Estimated by a model fitted to DFT

## Ti$_{5}$Se$_{4}$(100)/LaRu$_{2}$(111)
ML-estimated r2SCAN+rVV10 results
work of separation: 1.6 J/m^2

## FeAl$_{3}$Si$_{2}$(001)/NbFeSb(100)
ML-estimated r2SCAN+rVV10 results
remark: this method failed a lab check: work of separation
work of separation: 3.4 J/m^2

## Im-3m W(110) on I4/mcm W2B(211)
ML-estimated r2SCAN+rVV10 results
work of separation: 6.4 J/m^2

## NiTe$_{2}$(0001)/NiPS$_{3}$(001)
ML-estimated r2SCAN+rVV10 results
remark: this method failed a lab check: work of separation
work of separation: 0.3 J/m^2

## Ti(10$\bar{1}$0)/Zr(0001)
ML-estimated r2SCAN+rVV10 results
work of separation: 3.9 J/m^2

## Pm-3m HfRu(110) on P-3m1 MgCl2(0001)
ML-estimated r2SCAN+rVV10 results
remark: this method failed a lab check: work of separation
work of separation: 0.3 J/m^2

## Nb(110)/LiGa(111)
ML-estimated r2SCAN+rVV10 results
work of separation: 2.1 J/m^2

## Ir$_{3}$Si(001)/Cu$_{3}$VS$_{4}$(110)
ML-estimated r2SCAN+rVV10 results
remark: this method failed a lab check: work of separation
work of separation: 1.9 J/m^2

## Co$_{2}$MnSn(110)/Nb$_{2}$Se(001)
ML-estimated r2SCAN+rVV10 results
work of separation: 1.9 J/m^2

## In(101) on Fe2P-structured Pd$_{2}$Si(10$\bar{1}$1)
ML-estimated r2SCAN+rVV10 results
remark: this method has passed no lab check, and failed one on pairs that react
work of separation: 1.9 J/m^2

## NdHg(100)/TaC(100)
ML-estimated r2SCAN+rVV10 results
work of separation: 2.1 J/m^2

## Fm-3m Co2MnSn(111) on P-6m2 MoP(10-11)
ML-estimated r2SCAN+rVV10 results
work of separation: 4.3 J/m^2

## P4/mmm Ba2Nb5O9(001) on I4/mcm TlInTe2(110)
ML-estimated r2SCAN+rVV10 results
remark: this method failed a lab check: work of separation
work of separation: 1 J/m^2

## ScNi$_{2}$(111)/ScB$_{2}$(0001)
ML-estimated r2SCAN+rVV10 results
work of separation: 5.4 J/m^2

## P4/mmm Ba2Nb5O9(001) on P42/mnm TaO2(110)
ML-estimated r2SCAN+rVV10 results
work of separation: 1.6 J/m^2

## AcH$_{2}$(111)/HfSiS(001)
ML-estimated r2SCAN+rVV10 results
work of separation: 1.1 J/m^2

## Im-3m Cs(110) on Pnma PdGe(101)
ML-estimated r2SCAN+rVV10 results
work of separation: 1.1 J/m^2

## Pm-3m MgAu(110) on P-4m2 CdZnTe2(001) [zincblende (100)]
ML-estimated r2SCAN+rVV10 results
remark: this method failed a lab check: work of separation
work of separation: 0.8 J/m^2

## ScPd$_{3}$(100)/hexagonal Co(0001)
ML-estimated r2SCAN+rVV10 results
work of separation: 3.6 J/m^2

## Na(110) on matlockite-structured LaOCl(001)
ML-estimated r2SCAN+rVV10 results
remark: this method failed a lab check: a work of adhesion's change between two substrates
work of separation: 0.3 J/m^2

## ThRh$_{3}$(110)/BaTe$_{2}$(112)
ML-estimated r2SCAN+rVV10 results
remark: this method failed a lab check: work of separation
work of separation: 2.4 J/m^2

## Mo$_{3}$Ga(100)/NaHF$_{2}$(01$\bar{1}$2)
ML-estimated r2SCAN+rVV10 results
remark: this method failed a lab check: work of separation
work of separation: 0.9 J/m^2

## P42/mnm IrO2(101) on Pm-3m HfRu(110)
ML-estimated r2SCAN+rVV10 results
work of separation: 4.6 J/m^2

## Pm-3m TmTl(100) on I4/mmm Ba2SnO4(001)
ML-estimated r2SCAN+rVV10 results
remark: this method failed a lab check: work of separation
work of separation: 1.5 J/m^2